Surrogate-model predictions

BaZnO2(01-12) (P3121)/CuRhO2(01-12) (R-3m) interface / ML-estimated r²SCAN+rVV10 / interface separation energy 1.8 J/m2
Ga2O3(100) (C2/m)/PtAs2(100) (Pa-3) interface / ML-estimated r²SCAN+rVV10 / interface separation energy 0.5 J/m2
Zr(0001) (P63/mmc)/ZnF2(101) (P42/mnm) interface / ML-estimated r²SCAN+rVV10 (remark: this method failed a lab check: work of separation) / interface separation energy 2.9 J/m2
InSe(0001) (R3m)/NaYS2(0001) (R-3m) interface / ML-estimated r²SCAN+rVV10 / interface separation energy 0.3 J/m2
LiCoO2(10-14) (R-3m)/Pb2ZrTiO6(100) (I4mm) [perovskite (110)] interface / ML-estimated r²SCAN+rVV10 / interface separation energy 1 J/m2
ZrTe(10-11) (P-6m2)/HfB2(11-20) (P6/mmm) interface / ML-estimated r²SCAN+rVV10 / interface separation energy 3.3 J/m2
WC(10-10) (P-6m2)/Cr3Si(100) (Pm-3n) interface / ML-estimated r²SCAN+rVV10 / interface separation energy 5 J/m2
Sn(110) (I41/amd)/Ag2F(01-11) (P-3m1) interface / ML-estimated r²SCAN+rVV10 / interface separation energy 1.3 J/m2